Estimates for ideal, clean interfaces

formula  theory  remark  work of separation [J/m2]
I4/mmm Sr4P2O(110) on P21/c HfO2(10-1)  ML-estimated r2SCAN+rVV10  -  1.13
orthorhombic Sc2Se3(001) on top of cubic SnTe(100)  ML-estimated r2SCAN+rVV10  -  0.48
tetragonal CoPt(001) on top of tetragonal HfO2(101)  ML-estimated r2SCAN+rVV10  this method failed a lab check: work of separation  1.73
Fm-3m ThGe(100) on Fm-3m Fe3Al(100)  ML-estimated r2SCAN+rVV10  -  2.82
cubic LaH2(111) on top of tetragonal ScVO4(101)  ML-estimated r2SCAN+rVV10  this method failed a lab check: work of separation  1.6
Cmcm ScSi(001) on C2/c ZrMo2O8(20-1)  ML-estimated r2SCAN+rVV10  this method failed a lab check: work of separation  2
hexagonal Zn(0001) on top of cubic SnTe(100)  ML-estimated r2SCAN+rVV10  this method failed a lab check: work of separation  0.65
cubic YZn(100) on top of orthorhombic V3B4(112)  ML-estimated r2SCAN+rVV10  -  3.15
hexagonal Hf(0001) on top of cubic PbS(111)  ML-estimated r2SCAN+rVV10  this method failed a lab check: work of separation  2.75
Ni(001) coating on SrF2(110)  ML-estimated r2SCAN+rVV10  this method failed a lab check: a work of adhesion's change between two substrates  0.62
cubic AlP(110) on top of cubic LiBr(110)  ML-estimated r2SCAN+rVV10  -  0.85
I4/mmm Pa(110) on P63/mmc Os(10-11)  ML-estimated r2SCAN+rVV10  -  5.84
tetragonal LaCuOSe(102) on top of cubic SrF2(110)  ML-estimated r2SCAN+rVV10  -  0.72
hexagonal Cd(10-11) on top of orthorhombic PtGe2(010)  ML-estimated r2SCAN+rVV10  -  1.69
hexagonal Ti2GaN(0001) on top of rhombohedral GaF3(01-12)  ML-estimated r2SCAN+rVV10  this method failed a lab check: work of separation  2.84
monoclinic SrBi2O4(100) on top of orthorhombic Sr2SnS4(100)  ML-estimated r2SCAN+rVV10  -  0.38
cubic PdSb2(111) on top of cubic CdTe(111)B  ML-estimated r2SCAN+rVV10  this method failed a lab check: work of separation  1.42
Pm-3m AuZn(100) on C2/m In2Si2O7(010)  ML-estimated r2SCAN+rVV10  this method failed a lab check: work of separation  2.14
cubic MgAu(100) on top of cubic Li2O(111)  ML-estimated r2SCAN+rVV10  this method failed a lab check: work of separation  0.58
hexagonal BN(0001) on top of orthorhombic TlF(100)  ML-estimated r2SCAN+rVV10  -  0.3
Cmcm AgCuS(010) on R-3m TlBiS2(01-12)  ML-estimated r2SCAN+rVV10  -  0.65
cubic Co2FeAl(111) on top of cubic Nb(111)  ML-estimated r2SCAN+rVV10  -  4.91
cubic LaSb(100) on top of cubic Ir(111)  ML-estimated r2SCAN+rVV10  -  2.79
CuPd(110) on TaN-ended TaN(11−21) (ε-TaN structure)  ML-estimated r2SCAN+rVV10  this method has passed no lab check, and failed one on pairs that react  3.1
hexagonal BaAg5(0001) on top of rhombohedral PtTe(0001)  ML-estimated r2SCAN+rVV10  -  1.14
cubic Al(100) on top of cubic AlP(110)  ML-estimated r2SCAN+rVV10  this method failed a lab check: work of separation  1.16
cubic CoGa(110) on top of monoclinic CuAl(10-1)  ML-estimated r2SCAN+rVV10  -  3
rhombohedral HgIn(10-14) on top of monoclinic CoGe(001)  ML-estimated r2SCAN+rVV10  -  2.41
cubic MgCu2(110) on top of trigonal Ta2N(10-10)  ML-estimated r2SCAN+rVV10  -  3.34
Ir(111) on TiO2-ended SrTiO3(001) (cubic perovskite structure)  ML-estimated r2SCAN+rVV10  this method failed a lab check: a work of adhesion's change between two substrates  1.5
P-6m2 LiPd(0001) on Pnma SrCaGe(001)  ML-estimated r2SCAN+rVV10  this method failed a lab check: work of separation  1.95
cubic HoS(100) on top of cubic Ta(100)  ML-estimated r2SCAN+rVV10  -  2.22